Estimates, from a fitted model

ML-estimated modulus of rigidity [GPa]:
ZnNa2O2 is 30.7
OAl3 is 53
polytetrafluoroethylene is 3.40
Ce0.97Sm0.03 (space group Fm-3m) is 12.5
In3Si7 is 34.1
CsYS2O6 is 16.6
GaMn2B2 is 94
C4Os6PdSi (space group P6_3/mmc) is 126
B6Sb is 153
Cd0.4Al0.4Co6.32W0.88 is 85
RbSrF3 (space group Pm-3m) is 21.9
VN0.8807O0.0464 is 148
NiLiF3 is 45.2
ScPt2 is 85
Ni4Sb9.7Sn2.3 is 40.3
Ga3Co2 is 72